Machine-learning estimates for real and hypothetical materials (not simulated directly)

- Y2Al2O7 (Fd-3m): ML-r2SCAN predicted electronic band gap 0.00 eV
- β-Al0.75In0.5Ga0.75O3–β-Al0.25In0.5Ga1.25O3 heterointerface, coherently strained to (010)-oriented β-AlIn0.25Ga0.75O3: an ML model of a dielectric-dependent hybrid with spin–orbit coupling (remark: this method failed a lab check) hole barrier from β-Al0.75In0.5Ga0.75O3 into β-Al0.25In0.5Ga1.25O3 -0.10 eV